Approximate values: calculated results with some random noise added.

When aluminum occupying Ge or Si lattice sites at the interface of Si0.75Ge0.25 on (110)-oriented silicon (incorporated dose: 1.19x10^14 at/cm2) (remark: the alloy is an ordered stand-in) is treated with approximate r2SCAN, the segregation energy from bulk Si is -0.19 eV.
Note that the approximate HSE06 segregation energy from bulk Ge for Cl as an interstitial at the interface of GaAs on Ge(001) (1.55×10¹⁴ per cm²) (remark: another sort of site lies lower) is -0.2 eV.
Approximate r2SCAN puts the segregation energy from bulk In0.5Al0.5As for boron incorporated on aluminum, gallium or indium sites at the interface between In0.5Al0.5As and the In0.5Ga0.5As(001) substrate (incorporated dose: 0.72x10^14 at/cm2) at about 0.0 eV.
In approximate r2SCAN, the segregation energy from bulk GaN associated with S substituting for N at the In0.25Ga0.75N/GaN(0001) heterointerface (incorporated dose: 2.85x10^14 at/cm2) is about -0.46 eV.
Note on H as an interstitial at the interface of In0.5Al0.5P on In0.5Ga0.5P(001) (1.55×10¹⁴ per cm²): segregation energy from bulk In0.5Al0.5P with approximate HSE06 is 0.0 eV.
This section concerns Sn replacing Al or Ga at the interface of AlN grown on GaN(0001) (incorporated dose: 2.85x10^14 at/cm2), whose segregation energy from bulk AlN in approximate HSE06 is about -0.24 eV.
Here the segregation energy from bulk GaN for F as an interstitial at the interface of In0.25Ga0.75N on GaN(0001) (2.85×10¹⁴ per cm²) is given by approximate r2SCAN as -0.64 eV.
Entry for silicon incorporated on aluminum, gallium or indium sites at the interface between In0.5Al0.5As and the In0.5Ga0.5As(001) substrate (incorporated dose: 0.72x10^14 at/cm2): approximate r2SCAN segregation energy from bulk In0.5Ga0.5As = 0.1 eV.
With exchange and correlation described by approximate HSE06, the segregation energy from bulk Si0.75Ge0.25 for C in place of Ge or Si at the interface of Si0.75Ge0.25 on Si(001) (1.69×10¹⁴ per cm²) (remark: the alloy is an ordered stand-in) is -0.16 eV.
Within the approximate HSE06 approximation, the segregation energy from bulk Ge for S in place of Ge at the interface of GaAs on Ge(110) (1.46×10¹⁴ per cm²) (remark: another sort of site lies lower) takes the value -0.4 eV.
Modelling Ge on (001) Si with Be substitution for either Ge or Si at the interface (incorporated dose: 0.84x10^14 at/cm2) with approximate r2SCAN, one finds that the segregation energy from bulk Ge is 0.24 eV.
Estimated segregation energy from bulk GaAs for Sb substituting for As at the Al0.25Ga0.75As/GaAs(001) heterointerface (incorporated dose: 1.56x10^14 at/cm2) (approximate HSE06): -0.1 eV.
The approximate r2SCAN segregation energy from bulk In0.25Ga0.75As for P substituting for As at the In0.25Ga0.75As/GaAs(001) heterointerface (incorporated dose: 1.56x10^14 at/cm2) is -0.03 eV.
Next is In replacing Al or Ga at the interface of AlN grown on GaN(0001) (incorporated dose: 2.85x10^14 at/cm2), where approximate r2SCAN puts the segregation energy from bulk AlN at 0.04 eV.
The approximate HSE06 result for the segregation energy from bulk Si0.5Ge0.5 of In in place of Ge or Si at the interface of Si0.5Ge0.5 on Si(110) (1.19×10¹⁴ per cm²) (remark: the alloy is an ordered stand-in) is about -0.05 eV.
Within the approximate r2SCAN approximation, the segregation energy from bulk Si0.5Ge0.5 for Al in place of Ge or Si at the interface of Si0.5Ge0.5 on Si(001) (1.69×10¹⁴ per cm²) (remark: the alloy is an ordered stand-in) takes the value about -0.05 eV.
For H as an interstitial at the interface of Si0.75Ge0.25 on Si(110) (1.19×10¹⁴ per cm²) (remark: the alloy is an ordered stand-in), approximate HSE06 gives the segregation energy from bulk Si0.75Ge0.25 as about -0.03 eV.
